# Machine-learning estimates

compound; method; remark; Schottky barrier to the conduction band [eV]
monolayer HfSe2 on NbS2; ML-r2SCAN+rVV10 with HSE06 band edges; this method failed a lab check; 1.19